Machine-learning estimates, not calculations

crystal  method  remark  work of separation [J/m²]
W2C(101)/LiAlSi(110)  ML-estimated r2SCAN+rVV10  this method failed a lab check: work of separation  3.1
C2/m Pt3Si(110) on Fm-3m Pb(110)  ML-estimated r2SCAN+rVV10  -  2.1
hexagonal NbN(10-12)/In4Sn3O12(001)  ML-estimated r2SCAN+rVV10  this method failed a lab check: work of separation  3.5
NbAu2(10-11)/Co2Al9(101)  ML-estimated r2SCAN+rVV10  -  3.2
Mo(110)–N-terminated Ti3AlN(001) (antiperovskite type) interface  ML-estimated r2SCAN+rVV10  this method has passed no lab check, and failed one on pairs that react  3.8
Ta2Ni(211)/TiC(100)  ML-estimated r2SCAN+rVV10  -  3.8
Pm-3m ZrRh3(110) on I4/mcm TiSb2(112)  ML-estimated r2SCAN+rVV10  -  3.7
ZrRu(100)/RuO2(110)  ML-estimated r2SCAN+rVV10  -  6
R-3m PtCoO2(01-12) on Fm-3m Th(110)  ML-estimated r2SCAN+rVV10  -  3.5
Ag2F(10-10)/Ta2B(001)  ML-estimated r2SCAN+rVV10  -  3.4
cubic TaN(100)/SrP(10-10)  ML-estimated r2SCAN+rVV10  this method failed a lab check: work of separation  1.6
Al(001)–Zr-terminated SrZrO3(101) (orthorhombic perovskite type) interface  ML-estimated r2SCAN+rVV10  this method failed a lab check: a work of adhesion's change between two substrates  1.4
Bi(0001)/BaGeO3(001)  ML-estimated r2SCAN+rVV10  this method failed a lab check: work of separation  0.3
Au(111)–N-terminated Ti3AlN(111) (antiperovskite type) interface  ML-estimated r2SCAN+rVV10  this method has passed no lab check, and failed one on pairs that react  2.2
P63/mmc Mg(0001) on P63/mmc Dy(0001)  ML-estimated r2SCAN+rVV10  -  1.8
Pm-3m ThRh3(100) on Pbam Ru5Si3(100)  ML-estimated r2SCAN+rVV10  -  4.9
Zr(0001)/NbPd3(112)  ML-estimated r2SCAN+rVV10  -  4.2
Bi2TeO6(010)/Ta3N5(110)  ML-estimated r2SCAN+rVV10  -  1.8
Ti3Al(20-21)/cubic CuI(110)  ML-estimated r2SCAN+rVV10  this method failed a lab check: work of separation  1.7
Pt(001)–LaInO3(100) (orthorhombic perovskite type) interface  ML-estimated r2SCAN+rVV10  this method failed a lab check: a work of adhesion's change between two substrates  1.9
ThN(111)/tetragonal ZrO2(101)  ML-estimated r2SCAN+rVV10  this method failed a lab check: work of separation  2.4
V3Sb(110)/LaPd3(100)  ML-estimated r2SCAN+rVV10  -  4.6
P4/mmm MnIr(112) on Pnma Sr2Si(001)  ML-estimated r2SCAN+rVV10  this method failed a lab check: work of separation  2.5
TiSe2(0001)/MoSi2(001)  ML-estimated r2SCAN+rVV10  -  1
Fm-3m TiN(100) on I4/mmm KrF2(112)  ML-estimated r2SCAN+rVV10  this method failed a lab check: work of separation  3.6
LaSn3(110)/FeAl6(111)  ML-estimated r2SCAN+rVV10  -  1.6
LuMg(100)/RuP2(101)  ML-estimated r2SCAN+rVV10  this method failed a lab check: work of separation  3.8
TiSi2(001) (Fddd)/NbP(001)  ML-estimated r2SCAN+rVV10  -  4.2
MgSe(100)/Bi2S3(100)  ML-estimated r2SCAN+rVV10  -  0.4
TmIn3(110)/BaHI(001)  ML-estimated r2SCAN+rVV10  this method failed a lab check: work of separation  0.4
LaSn3(100)/Ta2GaC(0001)  ML-estimated r2SCAN+rVV10  -  3.3
Pm-3m ZrIr3(111) on P212121 ZnO2H2(010)  ML-estimated r2SCAN+rVV10  this method failed a lab check: work of separation  1.8